Surrogate-model predictions

formula, space group, system, theory, remark, (2+/0) charge transition level above the VBM [eV]
monoclinic HfO2, P2_1/c, arsenic-nitrogen pair (As_O–N_i), ML-predicted DFT-HSE06, shallow levels aren't counted, 2.57